Estimates, from a fitted model

# ML-estimated bandgap [electronvolts]; ML-estimated thermal conductivity k [W/(m K)]; ML-estimated bulk modulus B [GPa]; ML-estimated high-frequency relative permittivity
S5 Sm2 Zr1, 1.7 1.44 90 9
Ge1 O4 Sn2, 2.6 2.73 39 4.7
Ca0.79MnO3Sr0.21, 1.5 2.66 180 7.0
SnS1.56Se0.44, 1.9 3.48 32 7.3
Br2 I1 Li1 Rb2, 5.6 0.64 15 2.7
Al0.41Sn0.03Ga0.5432In0.0168N, 3.9 16.1 190 4.7
Fe5 K4 O12 P2, 2.7 2.51 61 2.9
PrMn0.98Mg0.02O3, 1.2 3.18 140 5.6